Estimates for ideal, clean interfaces

Fm-3m Pt(110) on P-6m2 NbN(10-10); estimated r2SCAN+rVV10; work of separation W_sep: 3.08 J m⁻²
Zr(0001) [P6_3/mmc]/CaF2(110) [Fm-3m] interface; estimated r2SCAN+rVV10 (remark: this method failed a lab check: work of separation); work of separation W_sep: 0.94 J m⁻²